Values estimated by a neural network for possibly hypothetical materials:

formula	symmetry	case	method	remark	result
1L phosphorene in contact with Nb2CS2	-	-	ML-r2SCAN+rVV10 with HSE06 band edges	this method failed a lab check	electron barrier 1.31 eV
AlCo6Rh3S2N12	No. 4	-	ML-DFT (r2SCAN)	-	bulk modulus 210 GPa
intermetallic Cu6Au	No. 166	-	ML-DFT (r2SCAN)	-	plasma frequency 8.13 eV
AgCu2SbGeS5	No. 9	(010) surface plane	ML-DFT (r2SCAN)	-	ionization energy 5.42 eV
intermetallic Nd2Rh2Al	No. 141	-	ML-DFT (r2SCAN)	-	formation energy -0.83 eV/atom
intermetallic BaMg2Bi2	No. 164	Li dopant on a Mg site	ML-hybrid DFT (HSE06)	further charges may be stable	transition level above valence band (0/-1) 0.01 eV
intermetallic Ru3Rh2Pt	No. 12	(101) surface plane	ML-DFT (r2SCAN)	-	surface energy 2.50 J/m2
YCuO2	P63/mmc	interstitial H	ML-hybrid DFT (HSE06)	further charges may be stable	transition level above valence band (+1/0) 1.49 eV